Note: every value here is a machine-learned estimate of the named method's result; none was calculated or measured. Some random noise has been added.

Question: For an interstitial chlorine atom complexed with a phosphorus atom occupying an oxygen lattice site in θ-Al2O3 (No. 12), what is the E_bind (positive means attraction) for neutral pair from neutral constituents in ML-HSE06? Answer: about 1.3 eV.
As for a single B interstitial located at the SiGe3(001)/amorphous SiO2 boundary (remark: an idealized interface; a learned potential made the glass), the segregation energy (final minus initial energy as the dopant leaves the semiconductor interior for the best interface site) with ML-r²SCAN comes out at -4.1 eV.
[ML-r²SCAN] The energy of segregation (dopant at the optimal interface site minus dopant in the semiconductor) for an extra Ru atom between lattice sites at the interface of Si(100) with an overlayer of Zr5Ge3 (remark: an idealized interface) is -2.24 eV.
At the ML-HSE06 level, the binding energy (positive if they attract) (between neutral defects) for a pair made of a W substitutional and a H substitutional in diamond-cubic Ge (#227) is about 2.00 eV.
With ML-HSE06, the binding energy (positive means attraction) for neutral pair from neutral constituents for a Sn substitutional complexed with a Ni substitutional in elemental silicon is 0.52 eV.
The table lists the ML-HSE06 attachment energy (one extra neutral interstitial joining a neutral cluster, positive if bound) for a complex of one vacancy and one S on adjoining lattice sites in diamond cubic elemental silicon with the Au_i defect attached as 5.0 eV.
The interface segregation energy (referenced to the dopant inside the semiconductor, negative if the best interface site attracts it) obtained with ML-r²SCAN for an interstitial N atom in the interfacial region of Er5Si3/Si(111) (remark: an idealized interface) is about -4.26 eV.
In ML-HSE06, the binding energy (positive if they attract) (between neutral defects) associated with F on Ge's site next to interstitial C in zinc-blende SiGe (F-43m, an ordered alloy) is 3.5 eV.
When the Sn_Ge–P_Ge center in Ge is treated with ML-HSE06, the E_bind (isolated defects minus complex) for neutral defects is 0.6 eV.
With the ML-r²SCAN functional, the interfacial work of separation (both surfaces relaxed, impurity retained by the one that binds it more strongly) for Au(111) on Y2SiO5(-111) (X2 oxyorthosilicate type) with F at 2.6 atoms per nm² trapped beneath the film (remark: not checked against measurements) works out to 0.5 J/m^2.
The short answer is that the ML-r²SCAN segregation energy (dopant energy at the best interface site minus that inside the semiconductor) for Te on a host lattice site at the junction of PtGe and Si(111) (remark: an idealized interface) is -1.0 eV.
The ML-r²SCAN functional places the segregation energy (dopant energy at the best interface site minus that inside the semiconductor) for an interstitial Nb atom at the interface of EuSi2 (ThSi2 type) on Si(110) (remark: an idealized interface) at -3.03 eV.
When a single In atom replacing Si at the plane of contact between Rh3Se8 and Si(100) (remark: an idealized interface) is treated with ML-r²SCAN, the interface segregation energy (lowest-energy interface site minus semiconductor bulk site) is -1.90 eV.
